| Compound | Space group | Theory | Remark | Highest zone-center phonon [cm-1] |
|---|---|---|---|---|
| Ca2CrNbO6 | P2_1/c | ML-r2SCAN+U | without LO-TO splitting | 805 |
| CdCoHO5P | Pnma | ML-r2SCAN+U | without LO-TO splitting | 3469 |
| Al6CdTe4As6S18 | P42/nmc | ML-r2SCAN+rVV10 | without LO-TO splitting | 510 |
| Al2Cu9S8Se4Te2 | P2_1/m | ML-r2SCAN meta-GGA | without LO-TO splitting | 447 |
| AsO3Y | R3m | ML-r2SCAN meta-GGA | without LO-TO splitting | 758 |
| AlBY3 | Pm-3m | ML-r2SCAN meta-GGA | without LO-TO splitting | 368 |
| BaIrSi2W | I4/mmm | ML-r2SCAN meta-GGA | without LO-TO splitting | 386 |
| BaGeO4Zn | Pnma | ML-r2SCAN meta-GGA | without LO-TO splitting | 818 |
| Ba3NaNb3O11 | Pmn2_1 | ML-r2SCANh | without LO-TO splitting | 871 |
| ordered Ba4Si1.5Ge1.5Se8S2 | Pmc2_1 | ML-r2SCAN meta-GGA | without LO-TO splitting | 513 |
| KLiTe | P-4 | ML-r2SCAN+rVV10 | without LO-TO splitting | 328 |
| F7Rb3Ti | P4/mbm | ML-r2SCAN meta-GGA | without LO-TO splitting | 631 |